Estimates from a network trained on simulations for possibly hypothetical materials

With ML-r2SCAN+U, we obtain for YMgMn2F11 in P4/nmm a mean electron effective mass of 4.9 m_e.
Calculations on Zr9Mn6Te16Se8 in C2/m with ML-r²SCAN yield a mean electron effective mass of 0.70 m_e.
Calculations on Cs2Ag2SCl2 in P-3m1 with ML-r2SCAN+rVV10 yield a mean electron effective mass of 0.42 m_e.
With ML-r²SCAN, we obtain for LiBe2BO4 in Pnma a mean electron effective mass of 0.60 m_e.
Calculations on SrZn3Cu6F20 in C2/m with ML-r²SCAN yield a mean electron effective mass of 21.4 m_e.
With ML-r²SCAN, we obtain for Sr2Sc2O5 in Pbam a mean electron effective mass of 1.08 m_e.
Calculations on TaTiAg3F15 in P1 with ML-r2SCAN+U yield a mean electron effective mass of 5.6 m_e.
With ML-r2SCAN+rVV10, we obtain for CaS2O3·2H2O in P21/c a mean electron effective mass of 1.99 m_e.
Calculations on Y3AuO6 in P-1 with ML-r²SCAN yield a mean electron effective mass of 1.94 m_e.
Calculations on Sr2Cr2SeSF2 in Fdd2 with ML-r²SCAN yield a mean electron effective mass of 1.19 m_e.
Calculations on K2Ce3Zr5V3O24 in P1 with ML-r²SCAN yield a mean electron effective mass of 41 m_e.
With ML-r²SCAN, we obtain for Cu2Mg3S4 in P-31m a mean electron effective mass of 0.277 m_e.
Calculations on Zr(BH4)4 in P-43m with ML-r2SCAN+rVV10 yield a mean electron effective mass of 1.86 m_e.
Calculations on Ba2GeBi2 in P21/c with ML-r2SCAN+rVV10 yield a mean electron effective mass of 0.56 m_e.
With ML-r2SCAN+rVV10, we obtain for Rb2KMg2Cl7 in I4/mmm a mean electron effective mass of 0.44 m_e.
With ML-r2SCAN+U+rVV10, we obtain for GeH4CoPO4·H2O in Pnma a mean electron effective mass of 16.5 m_e.